Properties predicted by machine learning for possibly hypothetical materials (not simulated directly)

potassium acid fluoride in I4/mcm, no. 140, Cu_{i} | ML-HSE06 (remark: further charges may be stable) | transition level above valence band (0/-1): 7.78 eV
InSiS3 in C2/m, no. 12, Pt_{S} | ML-r2SCAN+rVV10 with HSE06 band edges (remark: further charges may be stable) | transition level above valence band (0/-1): 1.30 eV
LiInSe2 in Pna21, N on Se's site | ML-HSE06 (remark: further charges may be stable) | transition level above valence band (0/-1): 0.85 eV
gallium monoarsenide in P63mc, no. 186, Ca_{Ga} | ML-r2SCAN with HSE06 band edges (remark: further charges may be stable) | transition level above valence band (0/-1): 0.04 eV
ordered MoSe1.5S0.5 in P3m1, no. 156, S_{Mo} | ML-HSE06 (remark: further charges may be stable) | transition level above valence band (0/-1): 0.79 eV
Ca3BeTe4 in P-43m, Te on Ca's site | ML-r2SCAN+rVV10 with HSE06 band edges (remark: further charges may be stable) | transition level above valence band (0/-1): 1.76 eV
ordered SiSe1.5S0.5 in P3m1, no. 156, S_{Si} | ML-DD-RSH-CAM (remark: further charges may be stable) | transition level above valence band (0/-1): 1.16 eV
MgSe in P63mc, Se vacancy | ML-DD-RSH-CAM (remark: further charges may be stable) | transition level above valence band (0/-1): 4.45 eV
silver aluminium diselenide in I-42d, no. 122, As_{Se} | ML-HSE06 (remark: further charges may be stable) | transition level above valence band (0/-1): 1.14 eV
NbSe4 in C2/c, no. 15, N_{Se} | ML-r2SCAN+rVV10 with HSE06 band edges (remark: further charges may be stable) | transition level above valence band (0/-1): 0.85 eV
ScAsS3 in Pnma, Cu on Sc's site | ML-r2SCAN+rVV10 with HSE06 band edges (remark: further charges may be stable) | transition level above valence band (0/-1): 0.80 eV
Rb2Na4Sr2O5 in P42/mnm, no. 136, V_{Rb} | ML-r2SCAN with HSE06 band edges (remark: further charges may be stable) | transition level above valence band (0/-1): 0.99 eV